Output of a DFT surrogate (not first-principles results):

1. Co-Pd-Ga compound Co2Pd2Ga (Immm, #71): ML-r²SCAN energy of the lowest plasmon mode 14.4 eV